Compound & Symmetry & Method & Remark & Result \\
\hline
praseodymium gallium telluride (Pr$_{2}$Ga$_{4}$Te$_{9}$) & Cmme & ML-r2SCAN & - & hole effective mass 0.58 m₀ \\
intermetallic LaNbAl$_{4}$ & P6/mmm & ML-r2SCAN & - & estimated band-gap energy 0.00 eV \\
CuSn4Au3S8 & R-3m & ML-r2SCAN & - & bulk modulus B 63 GPa \\
Mn2CoCuO6F2 & P1 & ML-r²SCAN+U & - & ΔH$_{f}$ -1.63 eV/atom \\
Al$_{0.75}$Ga$_{0.25}$As/GaAs heterostructure, pseudomorphic on GaSb(001) & - & ML-HSE06 + SOC & this method failed a lab check & conduction band offset (GaAs relative to Al$_{0.75}$Ga$_{0.25}$As) -0.54 eV \\
amorphous P$_{0.73}$La$_{0.27}$O$_{1.59}$N$_{0.42}$ & - & ML-r²SCAN+rVV10 & a learned potential made the glass & tensile modulus 71 GPa \\
LaH$_{2}$ in contact with Si(100), with Te segregation & - & ML-r2SCAN & - & specific interface energy γ$_{i}$ -0.15 J m⁻² \\
C$_{14}$H$_{8}$Br$_{2}$N$_{2}$O$_{2}$Re & P-1 & ML-r²SCAN+rVV10 & - & hole effective mass 13.9 m₀ \\
B$_{2}$CaO$_{6}$Pb & R-3 & ML-r2SCAN & - & hole effective mass 2.96 m₀ \\
magnesium zinc oxide (Mg$_{3}$ZnO$_{4}$) & Pmmm & ML-LDA & - & bulk modulus B 179 GPa \\
cobalt palladium oxide (CoPdO$_{4}$) & P2$_{1}$/c & ML-r²SCAN+U & - & ΔH$_{f}$ -0.71 eV/atom \\
Zn(0001)/HfGeO$_{4}$(001) (scheelite type) & - & ML-r²SCAN+rVV10 with HSE06 band edges & - & Φ$_{Bn}$ 1.32 eV \\